Estimates, from a fitted model

# ML-estimated band gap [electron-volts]; ML-estimated formation enthalpy [eV/at.]; ML-estimated θ_D [K]; ML-estimated highest zone-centre phonon frequency [meV]
NaYbP1.9As0.1S6, 1.83 -1.03 230 71.5
TaNi2BO6, 3.43 -2.25 550 143
Li2TeO2, 2.77 -1.65 310 80.3
SbSeCl, 1.96 -0.56 170 32.4
Na2Zn(SnSe3)2, 2.14 -0.74 170 34.0
CuGa0.48In0.52Te2, 1.13 -0.34 210 25.2
PtAg2O3, 1.00 -0.39 210 73.6
La0.06NbY0.94O4, 4.63 -3.44 460 101